Estimates, from a fitted model

The ML-estimated longitudinal speed of sound characteristic of LiEuF$_4$ (lithium europium fluoride) is 4.52 km/s.